Rough figures, taken from calculations and perturbed at random.

The value we adopt for the approximate r2SCAN+rVV10 with HSE06 band edges valence band offset of WSeS with respect to MoSeS of a vertical MoSeS/WSeS heterostructure of monolayers (remark: this method failed a lab check: barrier for holes) is about 0.47 eV.
What does approximate HSE06 hybrid DFT give for the ΔE_m for 3D migration of germanium hopping between interstitial positions in rock-salt MgO (Fm-3m, 2+ charge state)? about 2.0 eV.
[approximate r2SCAN meta-GGA] The energy barrier for migration within the (1 0 0) plane for antimony hopping between interstitial positions in monoclinic ZrO2 (P21/c, 1- charge state) is 1.51 eV.
Note that the approximate HSE06 + spin-orbit coupling electron barrier height shift for a-Ni0.50Si0.50/Si (contact sample 4, dopant: S_Si, plane 3, site 2, NN: 4 Si) is -1.0 eV.
Evaluating the interfacial work of separation for P4/nmm LaCuOS(001) on R-3m Ba3P2O8(0001) with approximate r2SCAN+rVV10 gives about 0.9 J/m2.
In the case of BeTe (100) (F-43m)/SrBi2Ta2O9 (100) (Cmc21), the conduction band offset of BeTe with respect to SrBi2Ta2O9 from approximate r2SCAN+rVV10 with HSE06 band edges is 1.21 eV.
Turning to the complex formed by a sodium atom occupying a calcium lattice site and a fluorine vacancy in cubic CaF2 (Fm-3m), the approximate HSE06 hybrid DFT E(−1/−2) - E_VBM amounts to about 9.22 eV.
Applied to the complex formed by a fluorine atom occupying an oxygen lattice site and a hafnium atom occupying an aluminum lattice site in sapphire (Al2O3) (remark: some electrons of F_O–Hf_Al(-3) may be the host's own), approximate HSE06 hybrid DFT gives the E_CBM - E(−2/−3) as about 0.53 eV.
Based on approximate r2SCAN+rVV10 with HSE06 band edges, the conduction band offset of PbFI with respect to In2Se3-oct for a vertical PbFI/In2Se3-oct heterostructure of monolayers is estimated at 0.84 eV.
Estimated electron barrier height shift for a-Y0.33Si0.67/Si (contact sample 4, dopant: B_Si, plane 2, site 1, NN: 4 Si) (approximate HSE06 + spin-orbit coupling): 0.51 eV.
The approximate r2SCAN meta-GGA result for the ΔE_seg (bulk Si → interface) of Zn_Ge or Zn_Si at the Si0.5Ge0.5/Si(001) interface (impurity sheet density 0.84×10¹⁴ cm⁻²) (remark: the alloy is an ordered stand-in) is -0.4 eV.
The binding energy E_b (> 0 is attractive) for neutral pair from neutral constituents obtained with approximate HSE06 hybrid DFT for Mg on Hf's site next to interstitial Cu in monoclinic HfO2 (P21/c) is about 6.60 eV.
